Values estimated by a neural network for materials that may not exist (not first-principles results):

## orthorhombic CaZn₃SeO₃ (Cmm2, no. 35), Sb-for-Zn substitution, optimal growth conditions for forming the defect
ML-r2SCAN+rVV10 with HSE06 band edges results
remark: further charges may be stable
formation energy with Fermi level in mid gap: 1.21 eV

## tetragonal Sn (110)/orthorhombic BeSiN₂ (100) Schottky contact
ML-r2SCAN+rVV10 with HSE06 band edges results
remark: this method failed a lab check
electron barrier: 3.59 eV

## K2MnTe2 (Ibam), Te on K's site
ML-r2SCAN+rVV10 with HSE06 band edges results
remark: further charges may be stable
transition level above valence band (0/-1): 1.31 eV

## hexagonal YGaMn (P-6m2, no. 187)
ML-r2SCAN results
plasma energy in r2SCAN: 2.91 eV